Formula & Space group & Case & Functional & Remark & Result \\
\hline
monolayer ZrSe$_{2}$ contacted by PtTe & - & - & ML-r²SCAN+rVV10 & - & work of adhesion W$_{adh}$ for rigid separation 0.30 J/m2 \\
TaSn$_{2}$Ga$_{3}$Sr$_{3}$O$_{14}$ & P1, triclinic & T = 300 K & ML-r²SCAN & - & isotopically pure κ$_{ph}$ 1.82 W m⁻¹ K⁻¹ \\
tetragonal ZnF$_{2}$(101)/cubic BaSnO$_{3}$(110) stack & - & - & ML-r²SCAN+rVV10 with HSE06 band edges & - & valence band step from BaSnO$_{3}$ to ZnF$_{2}$ -1.60 eV \\
ErH2/SiGe(100) interface & - & - & ML-r²SCAN with HSE06 band edges & this method failed a lab check; 4f levels left out & n-type Schottky barrier 0.33 eV \\
LiAgLu$_{2}$Se$_{4}$ (lithium silver lutetium selenide) & Pc, monoclinic & - & ML-r²SCAN & - & shear modulus of elasticity 24.5 GPa \\
intermetallic Ti$_{2}$Ni$_{2}$Sn & P4$_{2}$/mnm, tetragonal & - & ML-r²SCAN+rVV10 & - & ΔE$_{f}$ -0.48 eV atom⁻¹ \\
Ca$_{3}$MgO$_{4}$ (calcium magnesium oxide) & Cmmm, orthorhombic & N$_{\mathrm{O}}$ defect & ML-HSE06 & further charges may be stable & acceptor ionization energy (-/0) 2.39 eV \\
GaFeNiSrO$_{5}$ & P3m1, trigonal & - & ML-r²SCAN+U & - & estimated energy gap 1.66 eV \\